# Estimates from a network trained on simulations for real and hypothetical materials

GaAl3O6 (P-1), Si on Ga's site, in the growth that favours it most
functional: ML-r2SCAN with HSE06 band edges
remark: further charges may be stable
formation energy for EF in the middle of the band gap: -0.19 eV

BaCuCrS₃ (P2₁/m, no. 11), Cr-on-Ba antisite defect, at the defect's most favorable μ limit
functional: ML-r2SCAN with HSE06 band edges
remark: further charges may be stable
formation energy for EF in the middle of the band gap: 1.76 eV

MgBe₃Se₄ (P4̄3m, no. 215), native Se interstitial, at the defect's most favorable μ limit
functional: ML-r2SCAN+rVV10 with HSE06 band edges
remark: further charges may be stable
formation energy for EF in the middle of the band gap: 2.29 eV

Nb2S9 (P-1), N on S's site, in the growth that favours it most
functional: ML-r2SCAN+rVV10 with HSE06 band edges
remark: further charges may be stable
formation energy for EF in the middle of the band gap: 2.33 eV

Mg₂HgZn₂Te₅ (I4̄m2, no. 119), N incorporated on the Te sublattice, at the defect's most favorable μ limit
functional: ML-r2SCAN+rVV10 with HSE06 band edges
remark: further charges may be stable
formation energy for EF in the middle of the band gap: 2.33 eV

SrTa₂O₆ (Amm2, no. 38), Ta-on-Sr antisite defect
functional: an ML model of the study of a defect (r2SCAN, against HSE06's band edges)
remark: further charges may be stable
defect formation energy E_f (EF at midgap, most favorable chemical potentials): -2.07 eV

BaNb₂O₆ (Pbcn, no. 60), native Nb interstitial, at the defect's most favorable μ limit
functional: ML-r2SCAN with HSE06 band edges
remark: further charges may be stable
formation energy for EF in the middle of the band gap: -0.71 eV

Cd₄SeS₃ (Pmn2₁, no. 31), interstitial H atom
functional: an ML model of the study of a defect (r2SCAN, against HSE06's band edges)
remark: further charges may be stable
defect formation energy E_f (EF at midgap, most favorable chemical potentials): 1.20 eV

Ge₃O₃N₂ (Cmcm, no. 63), As incorporated on the Ge sublattice
functional: an ML model of the study of a defect (r2SCAN, against HSE06's band edges, with one trapped carrier's self-interaction removed)
remark: further charges may be stable
defect formation energy E_f (EF at midgap, most favorable chemical potentials): 1.24 eV

HgZnTe₂ (P3₂, no. 145), missing Hg atom, at the defect's most favorable μ limit
functional: ML-r2SCAN+rVV10 with HSE06 band edges
remark: further charges may be stable
formation energy for EF in the middle of the band gap: 0.49 eV

MgNiO₂ (Cm, no. 8), missing O atom, at the defect's most favorable μ limit
functional: ML-r2SCAN with HSE06 band edges
remark: further charges may be stable
formation energy for EF in the middle of the band gap: 2.25 eV

TlPa₃O₈ (R3̄m, no. 166), missing O atom, at the defect's most favorable μ limit
functional: ML-r2SCAN+rVV10 with HSE06 band edges
remark: further charges may be stable
formation energy for EF in the middle of the band gap: 1.34 eV

ZrOS (P2₁3, no. 198), native Zr interstitial, at the defect's most favorable μ limit
functional: ML-r2SCAN with HSE06 band edges
remark: further charges may be stable
formation energy for EF in the middle of the band gap: 4.83 eV

Ba₂Y(CO₃)₂F₃ (Pbcn, no. 60), Gd incorporated on the Ba sublattice, at the defect's most favorable μ limit
functional: ML-r2SCAN with HSE06 band edges
remark: further charges may be stable
formation energy for EF in the middle of the band gap: 0.81 eV

CoHg₂GeTe₄ (I4̄2m, no. 121), interstitial H atom
functional: an ML model of the study of a defect (r2SCAN, against HSE06's band edges)
remark: further charges may be stable
defect formation energy E_f (EF at midgap, most favorable chemical potentials): 1.36 eV

MnGa2AlS6 (C2/c), Mn on Ga's site, in the growth that favours it most
functional: ML-r2SCAN with HSE06 band edges
remark: further charges may be stable
formation energy for EF in the middle of the band gap: 0.29 eV

Mg₅Se₄S (Immm, no. 71), N incorporated on the Se sublattice, at the defect's most favorable μ limit
functional: ML-r2SCAN with HSE06 band edges
remark: further charges may be stable
formation energy for EF in the middle of the band gap: 1.18 eV

Al₂SiO₅ (Pnma, no. 62), Zr incorporated on the O sublattice, at the defect's most favorable μ limit
functional: ML-r2SCAN with HSE06 band edges
remark: further charges may be stable
formation energy for EF in the middle of the band gap: 4.07 eV

CdMg₃Se₄ (P4̄m2, no. 115), Mn incorporated on the Cd sublattice, at the defect's most favorable μ limit
functional: ML-r2SCAN+rVV10 with HSE06 band edges
remark: further charges may be stable
formation energy for EF in the middle of the band gap: -0.08 eV

Nd2US5 (Pnma), S on Nd's site, in the growth that favours it most
functional: ML-r2SCAN with HSE06 band edges
remark: further charges may be stable
formation energy for EF in the middle of the band gap: 1.97 eV

Mg₄SiGe₃O₁₂ (P4₂/mmc, no. 131), N incorporated on the O sublattice
functional: an ML model of the study of a defect (r2SCAN, against HSE06's band edges)
remark: further charges may be stable
defect formation energy E_f (EF at midgap, most favorable chemical potentials): 2.92 eV

BaY₂S₄ (Pnma, no. 62), Na incorporated on the Ba sublattice, at the defect's most favorable μ limit
functional: ML-r2SCAN with HSE06 band edges
remark: further charges may be stable
formation energy for EF in the middle of the band gap: 0.13 eV

MnZrSe₃ (C2/m, no. 12), missing Se atom, at the defect's most favorable μ limit
functional: ML-r2SCAN with HSE06 band edges
remark: further charges may be stable
formation energy for EF in the middle of the band gap: 1.30 eV

MoN₂ (P6̄m2, no. 187), O incorporated on the N sublattice
functional: an ML model of the study of a defect (r2SCAN, against HSE06's band edges)
remark: further charges may be stable
defect formation energy E_f (EF at midgap, most favorable chemical potentials): 2.31 eV